Task: estimate the ML-r2SCAN+U result for CuBeO2 in P-4m2.
Answer: estimated band gap 1.24 eV

Q: What does ML-r2SCAN+rVV10 give for monolayer PdSe2 on As(01-12)?
A: The unrelaxed work of separation is 0.35 J/m².